Compound & Space group & Functional & Estimated band gap with spin-orbit coupling [eV] \\
\hline
LaV2Te6 & P-31m & ML-r²SCAN+rVV10 & 0.00 \\